- rhombohedral NaLiGa₈Ge₂Sb₆ in R3̄: ML-DFT (r2SCAN) mean atomic volume 26.0 Å3/atom